Approximate values: calculated results with some random noise added.

Based on approximate r²SCAN+rVV10 with HSE06 band edges, the valence band offset ΔE<sub>v</sub> (positive if lower in SnS<sub>2</sub>) for a vertical SnS<sub>2</sub>/CdI<sub>2</sub> heterostructure of monolayers (remark: this method failed a lab check: barrier for holes) is estimated at about 1.19 eV.
Entry for MoSeTe on PtSe2 (remark: this method failed a lab check: barrier for holes): approximate r²SCAN+rVV10 with HSE06 band edges valence band offset ΔE<sub>v</sub> (positive if lower in MoSeTe) = about -0.9 eV.
Next is MoSeTe on PtTeSe (remark: this method failed a lab check: barrier for holes), where approximate r²SCAN+rVV10 with HSE06 band edges puts the valence band offset ΔE<sub>v</sub> (positive if lower in MoSeTe) at -0.41 eV.
The approximate r²SCAN+rVV10 with HSE06 band edges value of the valence band offset ΔE<sub>v</sub> (positive if lower in MoSi<sub>2</sub>N<sub>4</sub>) for MoSi2N4 on BiClTe (remark: this method failed a lab check: barrier for holes) is 0.11 eV.
Approximate r²SCAN+rVV10 with HSE06 band edges | a vertical BN/Sb<sub>2</sub>Te<sub>2</sub>Se heterostructure of monolayers (remark: this method failed a lab check: barrier for holes) | valence band offset ΔE<sub>v</sub> (positive if lower in BN) | about 1.04 eV
We consider a vertical InOCl/BN heterostructure of monolayers (remark: this method failed a lab check: barrier for holes), for which the approximate r²SCAN+rVV10 with HSE06 band edges valence band offset ΔE<sub>v</sub> (positive if lower in InOCl) is 1.6 eV.
Q: What is the approximate r²SCAN+rVV10 with HSE06 band edges valence band offset ΔE<sub>v</sub> (positive if lower in CaFI) for a vertical CaFI/Mg(OH)<sub>2</sub> heterostructure of monolayers (remark: this method failed a lab check: barrier for holes)? A: 1.20 eV.
This section concerns MoSSe on WTeSe (remark: this method failed a lab check: barrier for holes), whose valence band offset ΔE<sub>v</sub> (positive if lower in MoSSe) in approximate r²SCAN+rVV10 with HSE06 band edges is 0.32 eV.
Approximate r²SCAN+rVV10 with HSE06 band edges predicts the valence band offset ΔE<sub>v</sub> (positive if lower in LaOBr) for LaOBr on BiOBr (remark: this method failed a lab check: barrier for holes) to be about 0.33 eV.
Estimated valence band offset ΔE<sub>v</sub> (positive if lower in PtSeS) for a vertical PtSeS/PdSe<sub>2</sub> heterostructure of monolayers (remark: this method failed a lab check: barrier for holes) (approximate r²SCAN+rVV10 with HSE06 band edges): 0.3 eV.
Our approximate r²SCAN+rVV10 with HSE06 band edges estimate of the valence band offset ΔE<sub>v</sub> (positive if lower in GaSe) for a vertical GaSe/WSeTe heterostructure of monolayers (remark: this method failed a lab check: barrier for holes) is 1.34 eV.
Turning to WTe2 on WTeS (remark: this method failed a lab check: barrier for holes), the approximate r²SCAN+rVV10 with HSE06 band edges valence band offset ΔE<sub>v</sub> (positive if lower in WTe<sub>2</sub>) amounts to -1.3 eV.
For the valence band offset ΔE<sub>v</sub> (positive if lower in HfSSe) of a vertical HfSSe/CdI<sub>2</sub> heterostructure of monolayers (remark: this method failed a lab check: barrier for holes), approximate r²SCAN+rVV10 with HSE06 band edges yields -0.3 eV.
